{"compound": "Ca2Hf2Sc6NiGe8Rh", "space_group": "Cm", "method": "ML-DFT-r2SCAN", "interband ε2 (3 eV)": 13.4}
{"compound": "Sc2In6NiPd9", "space_group": "Pmmm", "method": "ML-DFT-r2SCAN", "interband ε2 (3 eV)": 9.6}